Properties predicted by machine learning for known or invented materials (not calculations):

Formula	Space group	Functional	Result
Bi1 Ga1 Na2 S4	Pmn2₁, no. 31	ML-r²SCAN	P-wave velocity VP 3.50 km s⁻¹
PbAl4O7	Pmn21	ML-r²SCAN	Poisson ratio 0.176
Hf5 Sr1 Te11	P2₁/c, no. 14	ML-r²SCANh	estimated smallest direct band-gap energy Eg,dir 1.05 eV
In1 La2 Pd2 Pt1	Cm, no. 8	ML-r²SCAN	interband part of Im ε(ω) at a photon energy of 0.5 eV 67
Ca1 S2 Y1	P4/nmm, no. 129	ML-r²SCAN+rVV10	L* 47.3
Cl20 Cs4 Ho2 Li3 Mg1 Na5	P1, no. 1	ML-r²SCAN+rVV10	gap to the next-higher conduction band 0.09 eV
Ir1 Pd2 Sn2	I4/mmm, no. 139	ML-r²SCAN	spin-orbit-corrected cohesive energy E_coh 4.48 eV per atom
F5 Fr1 N2 O2 S1	P2₁/m, no. 11	ML-r²SCAN+rVV10	B 16 GPa